Estimates, from a fitted model

For each compound: ML-estimated elastic stiffness constant C33 [GPa]; ML-estimated Debye temperature [K]; ML-estimated formation enthalpy [eV/atom]; ML-estimated mean atomic volume [Å³]
CsPrNi3Se5 is 63 187 -0.96 24.0
Zn0.0088Mg0.0263Ti0.035Al0.93N is 340 894 -1.61 10.60
CsAs3 is 25 131 -0.32 36.0
CeTe0.585Se1.365 (P4/nmm, No. 129) is 110 223 -1.84 27.0